According to ML-DFT-r2SCAN, SnMo (space group P-3m1) has a predicted band gap of 0.00 eV.
According to ML-DFT-r2SCAN, PdK2F4 (space group C2/m) (at 300 K) has a phonon thermal conductivity of the isotopically pure crystal of 1.59 W/m·K.
At the ML-DFT-r2SCAN level, AuMgAs (space group C2) shows an average linear thermal expansion coefficient at room temperature of 12.7 ×10⁻⁶ K⁻¹.
According to ML-DD-RSH-CAM, a S atom occupying an I lattice site (S(I)) in ZrI2 (space group P21/m) (remark: further charges may be stable) has a trap level E_t − E_v (1+/0) of 0.10 eV.
According to ML-r²SCAN+rVV10, two-layer PdBr4 (remark: this method failed a lab check) has an ideal work of separation of 0.255 J m⁻².
According to ML-DFT-HSE06, FeY3O6 (space group Cmc21) (remark: without LO-TO splitting) has a highest phonon wavenumber at q = 0 (without LO–TO splitting) of 676 cm-1.
According to ML-DFT-r2SCAN, RbBS2O8 (space group P2/c) has an electron band mass of 0.59 mₑ.
According to ML-DFT-HSE06, C on Sb's site in YNiSb (space group F-43m) (remark: further charges may be stable) has an acceptor ionization energy (0/1-) of 0.03 eV.
According to ML-r²SCAN+rVV10, Fm-3m Ir(100) on P63/mmc BaAgP(10-10) (remark: this method failed a lab check) has a work of separation W_sep of 2.56 J m⁻².
According to ML-r²SCAN+rVV10, Bi2PtLa (space group P4/nmm) has a plasma energy ħω_p of 4.21 eV.
According to ML-DFT-r2SCAN, AlSiGePSeO7 (space group P-1) has an electron band mass of 0.93 mₑ.
According to ML-r²SCAN on a learned potential's paths, H vacancy hopping in C15H24N2O4 (space group P1) (ion charge: 2, path: the easiest) has a migration barrier of 0.60 eV.
According to ML-PBEsol + spin-orbit coupling, SnCu (space group P63/mmc) has a resistivity ρ at 300 K of 5.9 uOhm cm.
At the ML-r²SCAN+rVV10 level, FePTeS3 (space group P1) shows a predicted band gap of 0.70 eV.
According to ML-DFT-r2SCAN, Tm2Ho3S6 (space group C2/m) has a formation energy of -2.38 eV atom⁻¹.
At the ML-DFT-HSE06 level, a Br monovacancy (V(Br)) in NdOBr (space group P4/nmm) (remark: further charges may be stable; 4f levels left out) shows an acceptor ionization energy (0/1-) of 4.95 eV.
According to ML-DFT-r2SCAN, Hf at infinite dilution in V (space group Im-3m) has a solution energy E_sol (elemental solute reference) of 0.93 eV.
According to ML-DFT-r2SCAN, the (10-14) surface plane of Al3VC3 (space group R3m) has a meta-GGA (r2SCAN) adsorption energy for *H of -1.02 eV.
At the ML-DFT-r2SCAN level, Zn3CuV4 (space group I4/mmm) shows a plasma energy ħω_p of 3.07 eV.
According to ML-r²SCAN+rVV10, the Ag (100)/monolayer BiOI junction has an ideal work of separation (unrelaxed) of 0.50 J m⁻².
At the ML-r²SCAN+rVV10 level, Ru at infinite dilution in P (space group R-3m) shows a solution energy E_sol (elemental solute reference) of 0.44 eV.
According to ML-DFT-r2SCAN, a film of TaIr3 on AlP (110) has an areal energy density of the interface of 1.17 J m⁻².
According to ML-DFT-r2SCAN, the (10-10) surface plane of PtCu3Mg2 (space group P63/mmc) has a vacuum work function of 3.85 eV.
According to ML-DFT-r2SCAN, GeSi2N4 (space group Cc) has an average linear thermal expansion coefficient at room temperature of 1.8 ×10⁻⁶ K⁻¹.